Al16Pd9Ca2 in Immm / ML-r2SCAN meta-GGA / permittivity at 633 nm (ε1) -7.4
ZrScAsP in P4/mmm / ML-r2SCAN meta-GGA / permittivity at 633 nm (ε1) 7.0
Pb3IrFe3CdTm2 in P-3m1 / ML-r2SCAN meta-GGA / permittivity at 633 nm (ε1) 0.8
Fe2Al2Mn6HfB8 in I4/mmm / ML-r2SCAN meta-GGA / permittivity at 633 nm (ε1) 2.7
V2AuPtSr in P4/nmm / ML-r2SCAN meta-GGA / permittivity at 633 nm (ε1) 0.4
Be4Au5Pd in P4/mmm / ML-r2SCAN meta-GGA / permittivity at 633 nm (ε1) -13.0
Th10In9Sn6Ge5 in Cmm2 / ML-r2SCAN meta-GGA / permittivity at 633 nm (ε1) 1.4
Be2GePt in P4/mmm / ML-r2SCAN meta-GGA / permittivity at 633 nm (ε1) -14.2